Rough figures, taken from calculations and perturbed at random

Q: What does approximate HSE06 give for the complex formed by a Ca dopant on a Ga site and the Ga vacancy (CaGa–VGa) in β-gallia (remark: Ca_Ga–v_Ga(+3) can rearrange into a lower defect; the host may rearrange around Ca_Ga–v_Ga(+3); Ca_Ga–v_Ga can rearrange into a lower defect; v_Ga(+2) can rearrange into a lower defect; the host may rearrange around v_Ga(+2); v_Ga can rearrange into a lower defect)?
A: The E_b for (Ca_Ga–V_Ga)^{3+} formed from Ca_Ga^{+} + V_Ga^{2+} (positive means attraction) is 1.39 eV.

Task: estimate the approximate HSE06 result for the complex formed by an Ag dopant on a Zn site and an In dopant on a Zn site (AgZn–InZn) in ZnO (zinc(II) oxide).
Answer: E_b for (Ag_Zn–In_Zn)^{0} formed from Ag_Zn^{-} + In_Zn^{+} (positive means attraction) 0.94 eV

Q: What does approximate HSE06 give for B on Si's site next to Ge on Si's site in α-quartz SiO2 (P3221)?
A: The trap level E_t − E_v (0/−) is 1.87 eV.

Task: estimate the approximate HSE06 result for the complex formed by a La dopant on an Al site and H at an interstitial site (La_Al–H_i) in alpha-aluminium oxide (No. 167).
Answer: E_b for (La_Al–H_i)^{-} formed from La_Al^{0} + H_i^{-} (positive means attraction) -0.16 eV

Q: What does approximate HSE06 give for the Se–vacancy pair moving on the C sublattice in C (carbon) (No. 227) (diamond-cubic, net charge 0) (remark: r2SCAN's barrier changed by +0.40 eV from the smaller supercell to the larger, so it may not be converged in the cell's size; The program warned of excitonic_instability at the lowest form or on the highest hop, so an electronic state may not be the lowest; At the highest saddle the closed shell isn't the lowest electronic state)?
A: The energy barrier for three-dimensional migration is 8.77 eV.

Q: What does approximate HSE06 give for the complex formed by the Ga vacancy and H at an interstitial site (V_Ga–H_i) in GaN (gallium(III) nitride)?
A: The E_b for (V_Ga–H_i)^{0} formed from V_Ga^{-} + H_i^{+} (positive means attraction) is 3.25 eV.

Q: What does approximate HSE06 give for the complex formed by a C dopant on an O site and a Mg dopant on a Hf site (CO–MgHf) in monoclinic hafnium dioxide (No. 14) (remark: the host may rearrange around C_O–Mg_Hf(+4); C_O–Mg_Hf(+4) may not be converged)?
A: The trap level E_t − E_v (4+/2+) is 2.11 eV.

Task: estimate the approximate HSE06 result for F on S's site next to Re on Mo's site in 2H-MoS2 (P63/mmc).
Answer: trap level E_t − E_v (+/0) 0.44 eV

Task: estimate the approximate HSE06 result for the complex formed by a substitutional Au dopant and a substitutional In dopant (AuSi–InSi) in Si (elemental silicon).
Answer: trap level E_t − E_v (0/−) 1.17 eV

Task: estimate the approximate r2SCAN result for the Cu–vacancy pair moving on the Cd sublattice in CdTe (cadmium(II) telluride) (triply negative) (remark: The guest and the vacancy have formal charges of one sign, so they may repel, and be kept together only by the definition).
Answer: energy barrier for three-dimensional migration 0.93 eV

Q: What does approximate r2SCAN give for diffusion of interstitial Ca in SiC (carborundum) (No. 186) (4H, doubly positive)?
A: The migration energy for two-dimensional diffusion in the (0 0 1) plane is 2.35 eV.

Q: What does approximate HSE06 give for the complex formed by a N dopant on an O site and a N dopant on an O site (NO–NO) in InGaZnO4 (indium gallium zinc oxide) (No. 10) (ordered arrangement of the alloy atoms)?
A: The trap level E_t − E_v (2+/+) is 2.01 eV.

Q: What does approximate r2SCAN give for diffusion of interstitial Ag in LaAlO3 (lanthanum aluminum oxide) (No. 167) (rhombohedral, doubly positive, unpaired electrons: 1)?
A: The energy barrier for three-dimensional migration is 1.6 eV.

Task: estimate the approximate HSE06 result for Li on Zn's site next to a vacancy of Se in zinc-blende ZnSe (F-43m).
Answer: E_b for E_F = E_v + E_g/2 (positive means attraction) 1.12 eV

Task: estimate the approximate HSE06 result for diffusion of interstitial Ti in AlAs (aluminium arsenide) (singly positive, unpaired electrons: 3).
Answer: energy barrier for three-dimensional migration 1.87 eV

Task: estimate the approximate HSE06 result for the complex formed by a Be dopant on an Al site and an Y dopant on an Al site (BeAl–YAl) in AlN (aluminium nitride).
Answer: E_b for (Be_Al–Y_Al)^{-} formed from Be_Al^{-} + Y_Al^{0} (positive means attraction) -0.34 eV